Calculated results with some random noise added

{"compound": "wurtzite GaN", "space_group": "P63mc", "system": "F_N-O_N pair", "method": "approximate HSE06", "complex binding energy with E_F at mid-gap [eV]": -0.57}